ML estimates for real and hypothetical materials (not simulated directly).

ML-r2SCAN with HSE06 band edges run on monoclinic TmCuMo2O8 (space group P2/c), point defect V_Mo (remark: further charges may be stable; 4f levels left out) finished: donor level (+/0) above Ev = 0.22 eV
ML-DD-RSH-CAM run on rhombohedral K2Ca2(CO3)3 (space group R3), point defect C_i (remark: further charges may be stable) finished: donor level (+/0) above Ev = 5.57 eV
ML-r2SCAN with HSE06 band edges run on trigonal MgSnN2 (space group P3m1), point defect Sn_i (remark: further charges may be stable) finished: donor level (+/0) above Ev = 2.32 eV
ML-r2SCAN with HSE06 band edges run on Cs2TaSbO6 (space group R3), Se on Sb's site (remark: further charges may be stable) finished: donor level (+/0) above Ev = 2.40 eV